Rough figures, taken from calculations and perturbed at random

We ran approximate HSE06 on La on Hf's site next to Y on Hf's site in HfO2 (space group Pca21) (remark: the host may rearrange around La_Hf–Y_Hf(+1)) and found that its transition level above valence band (+1/0) is 0.41 eV.
We ran approximate HSE06 on the complex formed by interstitial O and a substitutional Zr impurity at the Y site in bixbyite Y2O3 and found that its transition level above valence band (+1/-1) is 2.12 eV.
We ran approximate HSE06 on the complex formed by a substitutional P impurity at the Si site and a substitutional Al impurity at the Si site in HfSiO4 (space group I4_1/amd) (remark: Al_Si–P_Si(-2) has rearranged away from the named sites) and found that its transition level above valence band (0/-2) is 6.02 eV.
When the complex formed by a H interstitial defect and a vacancy in diamond-cubic Ge (space group Fd-3m) is calculated with approximate HSE06, the transition level above valence band (0/-1) is 0.13 eV.